Mg4Te3S (Pmn21), Os on Mg's site by ML-r2SCAN+rVV10 with HSE06 band edges (remark: further charges may be stable) -> (0/+1) CTL above the VBM 1.04 eV
ordered PbZr0.5Ti0.5O3 (R3m, No. 160), vanadium on the Zr site by ML-r2SCAN with HSE06 band edges (remark: further charges may be stable) -> (0/+1) CTL above the VBM 2.06 eV
Nd4Ti3O12 (R-3, No. 148), antisite Nd on the Ti sublattice (Nd_Ti) by ML-r2SCAN with HSE06 band edges (remark: further charges may be stable; 4f levels left out) -> (0/+1) CTL above the VBM 0.69 eV
Al27P26N (F-43m, No. 216), B on the Al site (B_Al) by ML-r2SCAN with HSE06 band edges (remark: further charges may be stable) -> (0/+1) CTL above the VBM 0.08 eV
AgBi3S5 (C2/m), Sr on Ag's site by ML-r2SCAN with HSE06 band edges (remark: further charges may be stable) -> (0/+1) CTL above the VBM 1.07 eV
CsZr2N3 (P63/mmc, No. 194), antisite Cs on the N sublattice (Cs_N) by ML-hybrid DFT (HSE06) (remark: further charges may be stable) -> (0/+1) CTL above the VBM 1.85 eV
Ag4Bi4Pd3PtS12 (P212121, No. 19), Mg on the Ag site (Mg_Ag) by ML-r2SCAN with HSE06 band edges (remark: further charges may be stable) -> (0/+1) CTL above the VBM 1.30 eV
C10H13N5OS (C2), H on N's site by ML-r2SCAN with HSE06 band edges (remark: further charges may be stable) -> (0/+1) CTL above the VBM 0.42 eV
CsGaSe3 (P21/c, No. 14), Sr on the Cs site (Sr_Cs) by ML-hybrid DFT (HSE06) (remark: further charges may be stable) -> (0/+1) CTL above the VBM 1.92 eV
ordered Hf0.75Ti0.25O2 (P-1, No. 2), N on the O site (N_O) by ML-r2SCAN with HSE06 band edges (remark: further charges may be stable) -> (0/+1) CTL above the VBM 1.57 eV
Ba3TeO4Br2 (Amm2, No. 38), O interstitial (O_i) by ML-hybrid DFT (HSE06) (remark: further charges may be stable) -> (0/+1) CTL above the VBM 0.72 eV
Ti2Zn5Ga3C6Se9N5 (Cm), Ni on Zn's site by ML-hybrid DFT (HSE06) (remark: further charges may be stable) -> (0/+1) CTL above the VBM 0.01 eV